- K₄BaGe₃O₉ in Ama2: ML-DFT-r2SCAN αe 3.36
- Ge₃B₇O₁₃Cl in R3c: ML-r²SCAN+U shifted to the HSE06 gap static electronic birefringence 0.029
- Ba₂MoO₄ in P2₁/c: ML-r²SCAN+U vibrational energy at 0 K 47.9 meV atom⁻¹
- SnSbF₅ in Pbcm: ML-r²SCAN+rVV10 modulus of elasticity 37.3 GPa
- C₆H₁₅CdN₉O₃ in Cc: ML-r²SCAN+rVV10 longitudinal wave velocity 3.79 km s⁻¹
- Li₄Ni₃Fe₃W₂O₁₆ in Cm: ML-DFT-r2SCAN min(E_non-FM) − EFM -94 meV per magnetic atom
- Bi₂CoSn in I4/mmm: ML-DFT-r2SCAN vibrational Helmholtz energy A_vib at 100 K 7.4 meV atom⁻¹
- Sm₃Cu₄Th₄ in Immm: ML-DFT-r2SCAN modulus of elasticity 61 GPa
- Sr₄Zn₃Sb₈ in I-42m: ML-r²SCAN+rVV10 volume-specific absorption cross-section σ_abs/V of a small sphere in H₂O (700–1350 nm) 8.26 μm²/μm³
- trizinc diborate in Pnnm, vacant oxygen site (Vac(O)), under the most favorable growth conditions for the defect: ML-r²SCAN with HSE06 band edges (remark: further charges may be stable) E_form at the VBM (q = +2) -3.61 eV
- Fr3LiCe2Se6 in C2/m: ML-r²SCAN+rVV10 shifted to the HSE06 gap Δn(589 nm) 0.39
- SrCaZr₂O₆ in Pmn2₁, (010)-oriented surface: ML-DFT-r2SCAN mean of the two principal surface stresses (tension positive) 0.85 N/m
- Cu₃Ni₃Ag₃Se₁₃ in I-43d: ML-DFT-r2SCAN electronic DOS g(EF) 0.522 per eV per atom
- Sr₅Sc₂Ti₃Ga₁₀Au₁₀ in P1: ML-DFT-r2SCAN density of states at the Fermi level with spin-orbit coupling 0.438 per eV per atom
- ErAuSn in F-43m, (311) surface: ML-DFT-r2SCAN mean of the two principal surface stresses (tension positive) 0.61 N/m
- Fe₈Co₃Y in P-3m1: ML-DFT-r2SCAN min(E_non-FM) − EFM 107 meV per magnetic atom
- CsPtIO6 in P312: ML-r²SCAN shifted to the HSE06 gap refractive index at 589 nm 1.97
- KAc₃GeTe₃ in R-3m: ML-DFT-r2SCAN h⁺ polaron eff. mass 1.25 m₀
- C12H20N6O2 in P-1: ML-r²SCAN+rVV10 shifted to the HSE06 gap direct-transition absorption onset at α = 1 × 10⁴ cm⁻¹ 5.12 eV
- Y3NbPt12 in P4/mmm: ML-DFT-r2SCAN mean atomic volume 16.8 Å³ per atom
- Ag2Au8Al in C2/m: ML-DFT-r2SCAN spectral reflectance R(λ) at 633 nm 86.1 %
- BiSb₃S₆ in Cm: ML-r²SCAN+rVV10 DOS-weighted average phonon frequency ωav 160 1/cm
- La₈Nb₉Ga₂Ni₂₃ in I-4m2: ML-DFT-r2SCAN elastic stiffness constant C11 182 GPa
- K₃AmHgF₁₀ in C2/c: ML-r²SCAN shifted to the HSE06 gap νd 22.5
- K3LuSb2O6 in P-3m1: ML-DFT-HSE06 predicted SOC-corrected minimum direct gap 4.10 eV
- Y₂SnSe₄ in Cmc2₁: ML-r²SCAN+rVV10 predicted band gap including spin-orbit coupling 1.10 eV
- AuScO₂ in R-3m: ML-DFT-r2SCAN hole eff. mass (ab plane) 0.43 m₀
- strontium metasilicate (10-1) covered by niobium(110): ML-r²SCAN+rVV10 with HSE06 band edges (remark: this method failed a lab check) hole Schottky barrier 4.90 eV
- Am6Al5Cu18Sn2O4 in Pbca: ML-r²SCAN+rVV10 magnitude of the spin polarization at the Fermi level 1.2 %
- Nb₅NiPt₄ in P4/mmm: ML-DFT-r2SCAN imaginary part of the interband dielectric function at 5 eV 12.5
- Yb₄SnW₂Se₁₂O in Cm: ML-DFT-r2SCAN Debye temperature TD 158 K
- Zn₃CoFe₈S₁₆ in P-4m2, 300 K: ML-r²SCAN+U median mean free path (MFP) of heat-conducting phonons 129 nm